Surrogate-model predictions

Crystal; Space group; Case; Functional; Remark; ε(0/-) − Ev [eV]
monoclinic HfO2; P21/c; Ba on Hf's site next to Mo on Hf's site; surrogate HSE06; shallow levels aren't counted; 3.15